Machine-learning estimates, not calculations

Compound	Theory	Remark	Result
cubic ScAs(100)/tetragonal AlInP$_{2}$(001) [zincblende (100)] junction	ML-estimated r²SCAN+rVV10	this method failed a lab check: work of separation	work of separation per unit area 1.37 J/m^2
P6/mmm LaZn5(0001) on P-3m1 CaZn2P2(0001)	ML-estimated r²SCAN+rVV10	this method failed a lab check: work of separation	work of separation per unit area 1.36 J/m^2
cubic ScB$_{12}$(110)/rhombohedral KSmS$_{2}$(10$\bar{1}$4) junction	ML-estimated r²SCAN+rVV10	this method failed a lab check: work of separation	work of separation per unit area 1.33 J/m^2
α-Ti$_{3}$SiC$_{2}$(0001)/hexagonal SrPd$_{5}$(0001) junction	ML-estimated r²SCAN+rVV10	-	work of separation per unit area 5.7 J/m^2
I4/mcm Zr2Si(001) on Pm-3n Mo3Si(100)	ML-estimated r²SCAN+rVV10	-	work of separation per unit area 4.94 J/m^2
Ag(001) on NiSi2(110) (fluorite structure)	ML-estimated r²SCAN+rVV10	this method has passed no lab check, and failed one on pairs that react	interface separation energy 2.05 J/m^2
hexagonal Hf$_{5}$Al$_{3}$N(10$\bar{1}$0)/tetragonal Y$_{2}$BiO$_{2}$(001) junction	ML-estimated r²SCAN+rVV10	-	work of separation per unit area 2.22 J/m^2
cubic TiRu(110)/tetragonal CsAgO(110) junction	ML-estimated r²SCAN+rVV10	this method failed a lab check: work of separation	work of separation per unit area 1.36 J/m^2
orthorhombic SrHfO$_{3}$(010)/tetragonal ZnSnP$_{2}$(100) junction	ML-estimated r²SCAN+rVV10	-	work of separation per unit area 0.6 J/m^2
bcc Cr(100)/hexagonal MoTe$_{2}$(0001) junction	ML-estimated r²SCAN+rVV10	this method failed a lab check: work of separation	work of separation per unit area 1.1 J/m^2
Al(001)/BeAl$_{2}$O$_{4}$(100) (olivine structure)	ML-estimated r²SCAN+rVV10	this method failed a lab check: a work of adhesion's change between two substrates	interface separation energy 1.65 J/m^2
Fm-3m Co2MnGe(100) on Fd-3m YIr2(100)	ML-estimated r²SCAN+rVV10	-	work of separation per unit area 4.02 J/m^2
cubic ZrIr$_{3}$(111)/rock-salt KH(100) junction	ML-estimated r²SCAN+rVV10	this method failed a lab check: work of separation	work of separation per unit area 1.19 J/m^2
orthorhombic PdGe(111)/hexagonal Hf(0001) junction	ML-estimated r²SCAN+rVV10	-	work of separation per unit area 3.87 J/m^2
hexagonal HfB$_{2}$(0001)/cubic GaAs(110) junction	ML-estimated r²SCAN+rVV10	this method failed a lab check: work of separation	work of separation per unit area 3 J/m^2
bcc Cr (100) grown on cubic K₂PtCl₆ (100)	ML-estimated r²SCAN+rVV10	this method failed a lab check: work of separation	work of separation per unit area 1.32 J/m^2